A machine-learned model estimated all of the following values to approximate the stated functional; they are not calculations or measurements. Some random noise has been added.

Estimated bulk-to-interface segregation energy for Pd on Si(111) with the F_i defect at the interface (remark: an idealized interface) (ML-estimated r2SCAN): -0.91 eV.
The entry for B on the Ge sublattice at an interface site in the ZrSi/Ge(001) stack (remark: an idealized interface) records the ML-estimated r2SCAN bulk-to-interface transfer energy (dopant energy at the best interface site minus that in the semiconductor) as about -0.54 eV.
Evaluating the attachment energy (one extra neutral interstitial joining a neutral cluster, positive if bound) for one Mn atom in an interstitial position trapped by a complex of one vacancy and two B on adjoining lattice sites in silicon with ML-estimated HSE06 gives 3.55 eV.
ML-estimated HSE06 pair binding strength (energy by which the neutral pair lies below its separate neutral constituents) for monolayer MoSe2 containing a single S atom replacing Se and a single Li adatom as nearest neighbours: about 0.8 eV.
Next is a defect pair in C (Fd-3m) with S occupying one C site next to Ag occupying one C site (remark: all defects neutral), where ML-estimated HSE06 puts the defect-defect binding energy at 2.86 eV.
We consider an interface between HfW2 and Si(110) containing Bi substituting for Si (remark: an idealized interface), for which the ML-estimated r2SCAN bulk-to-interface segregation energy is -1.0 eV.
The ML-estimated r2SCAN data give the interface segregation energy (referenced to the dopant inside the semiconductor, negative if the best interface site attracts it) for the In-on-Si substitution at the boundary between Si(111) and a film of Cu (fcc) (remark: an idealized interface) as -1.2 eV.
In the case of Be substituting for Ge in the interfacial region of HfSi/Ge(110) (remark: an idealized interface), the interface segregation energy (referenced to the dopant inside the semiconductor, negative if the best interface site attracts it) from ML-estimated r2SCAN is -1.0 eV.
In the ML-estimated r2SCAN description of Rh2Si on Si(110) with substitutional Sb on the Si site at the interface (remark: an idealized interface), the best-site segregation energy (interface minus semiconductor interior) is about -1.15 eV.
The ML-estimated r2SCAN number for the impurity-modified work of separation of the Pt(001)/monoclinic tungsten trioxide-type WO3(010) junction incorporating 7.2 atoms of S per square nanometre (remark: not checked against measurements) is about 0.0 J/m2.
We report the ML-estimated HSE06 binding energy (cost of moving the two defects far apart, all species neutral) for a single Na interstitial immediately neighbouring an interstitial Cr atom in zinc-blende BAs as 0.8 eV.
Turning to Os(0001) in contact with TiSi2(010) (C54 structure) across an interface containing Cr at 4.9 atoms per nm² (remark: not checked against measurements), the ML-estimated r2SCAN work of adhesion (energy per area to part the interface into relaxed surfaces, leaving the impurity where the energy is lower) amounts to 4.5 J/m2.
We report the ML-estimated HSE06 total binding energy (fully separated minus clustered, neutral charge states throughout) for a vacancy whose nearest neighbours include one Te and one As in germanium as 4.0 eV.
Within ML-estimated HSE06, the association energy (energy released on pairing, with all species neutral) for one Ni atom in place of a host Zn atom with an extra O atom between lattice sites as its nearest neighbour in zinc-blende ZnS comes to 2.9 eV.
When a substitutional P atom at the plane of contact between amorphous TiO2 and Si(001) (remark: an idealized interface; a learned potential made the glass) is treated with ML-estimated r2SCAN, the segregation energy (final minus initial energy as the dopant leaves the semiconductor interior for the best interface site) is -0.7 eV.
ML-estimated HSE06 predicts the binding energy for the O vacancy as a nearest neighbour of substitutional P on the O site in rhombohedral LaAlO3 (remark: all defects neutral) to be 3.9 eV.
Here the dopant segregation energy for an interface between Eu (bcc) and Si(001) containing an interstitial Ru atom (remark: an idealized interface) is given by ML-estimated r2SCAN as -5.18 eV.
What does ML-estimated r2SCAN give for the segregation energy (minimum dopant energy over interface sites minus its energy within the semiconductor) of the Mg2La/Si(111) heterointerface hosting an interstitial Mo atom (remark: an idealized interface)? -2.08 eV.
